Estimates, from a fitted model

Each compound, then its ML-estimated band gap E_g [eV]
Cl9 K3 Sb2: 2.87
GaP0.68Sb0.32: 1.69
Al6 B1 N3 O6: 5.79
Be2AgInSe4: 2.22
Cd0.5In2.1825Bi0.0675Ag0.25Te4: 0.68
ZnIn2S2.2O1.8: 2.59
SnSb2O6: 2.75
Ce1 N1 O6 Si3: 3.84
I1 O1 Sb1: 2.27
La4Nd2Sn2O13: 4.34
Pb0.9Cd0.1Br2: 3.54
RbLa9Mo4O24: 1.76
Sc0.07Sn0.93Te: 0.26
B2 O4 Zn1: 6.36
EuSb2BO8: 3.00
Gd2O0.45S2.55: 2.78
Bi3Se2N0.5P0.5O11: 3.61
Al0.34B0.66N: 5.97
Na3CuSnS4: 1.88
CeFe3.6Co0.4P12: 0.11
Rb2Zn2S3: 3.77
orthorhombic Ag2 Cr1 S4 (Pnma, no. 62): 0.97
tetragonal Ga2Hg0.75Cd0.25Se4 (I-4, no. 82): 1.96
In1 P2 Rb3: 1.25